Estimated by a model fitted to DFT

When Pbam Y4C5(010) on Cmcm Al2TiO5(010) is calculated with surrogate r2SCAN+rVV10 (remark: this method failed a lab check: work of separation), the ideal work of separation (W_sep) is 1.73 J/m2.

We ran surrogate r2SCAN+rVV10 on a CsCl-type YAg (111)/cubic LuMg (100) junction and found that its ideal work of separation (W_sep) is 2.39 J/m2.

We ran surrogate r2SCAN+rVV10 on a face-centered cubic Al (100)/rutile-type IrO2 (110) junction and found that its ideal work of separation (W_sep) is 4 J/m2.

When P42/mnm GeO2(110) on R3c Ag3AsS3(11-20) is calculated with surrogate r2SCAN+rVV10, the ideal work of separation (W_sep) is 0.75 J/m2.